A fitted model's guesses for known or invented materials.

## tetragonal barium trisulfide (001) covered by CsCl-type NdCd (100)
ML-r²SCAN+rVV10 with HSE06 band edges results
remark: this method failed a lab check; 4f levels left out
n-type Schottky barrier height: 0.37 eV

## trigonal silica (10-10) covered by hexagonal magnesium (0001)
ML-r²SCAN+rVV10 with HSE06 band edges results
remark: this method failed a lab check
n-type Schottky barrier height: 2.65 eV

## tetragonal CdZnTe2 (001) [zincblende (100)] covered by cubic scandium trialuminide (110), coincidence cell 3
ML-r²SCAN+rVV10 with HSE06 band edges results
remark: this method failed a lab check
n-type Schottky barrier height: 0.68 eV

## Pnma NiGe(001) on Fm-3m SrS(100)
ML-r²SCAN+rVV10 with HSE06 band edges results
remark: this method failed a lab check
n-type Schottky barrier height: 1.11 eV